Estimated by a model fitted to DFT

ML-HSE06 predicts that the Si_N–Fe_Ga pair in gallium(III) nitride has a binding energy (positive if they attract) (Fe_Ga(0) + Si_N(+1) → Fe_Ga–Si_N(+1)) of 0.84 eV. ML-HSE06 gives the v_O–Mo_In pair in bixbyite indium sesquioxide (Ia-3) a binding energy (positive if they attract) (Mo_In(+1) + v_O(+1) + e⁻ → Mo_In–v_O(+1)) of 0.37 eV. estimated HSE06 predicts that the v_Zr–La_Zr pair in hafnium zirconate (Pc) (an ordered alloy) has a binding energy (positive if they attract) (Fermi level at the conduction band's bottom) of -0.14 eV. estimated HSE06 gives the N_i–F_O pair in sapphire (aluminium oxide) a binding energy (positive if they attract) (F_O(+1) + N_i(0) → F_O–N_i(+1)) of 0.3 eV. surrogate HSE06 gives Ta on Zn's site next to interstitial Zn in wurtzite ZnO (P63mc) a binding energy (positive if they attract) (Ta_Zn(+1) + Zn_i(+2) + 2 e⁻ → Ta_Zn–Zn_i(+1)) of 0.11 eV. ML-estimated HSE06 gives the Se_P–F_P pair in indium(III) phosphide a binding energy (positive if they attract) (F_P(0) + Se_P(+1) → F_P–Se_P(+1)) of 0.48 eV. estimated HSE06 predicts that the Nb_Si–B_Si pair in elemental silicon has a binding energy (positive if they attract) (Fermi level at the conduction band's bottom) of 0.37 eV. ML-HSE06 predicts that the Zr_B–Ge_B pair in h-boron nitride (P63/mmc) has a binding energy (positive if they attract) (Ge_B(-1) + Zr_B(0) → Ge_B–Zr_B(-1)) of 1.12 eV. ML-estimated HSE06 predicts that interstitial Cr next to interstitial F in rutile GeO2 (P42/mnm) has a binding energy (positive if they attract) (Cr_i(+2) + F_i(-1) → Cr_i–F_i(+1)) of 1.33 eV. estimated HSE06 gives the W_Al–Si_N pair in aluminium nitride a binding energy (positive if they attract) (Si_N(-1) + W_Al(-1) → Si_N–W_Al(-2)) of 0.78 eV. surrogate HSE06 gives the O_i–Al_Si pair in β-trisilicon tetranitride (P63/m) a binding energy (positive if they attract) (Fermi level at mid-gap) of -0.46 eV.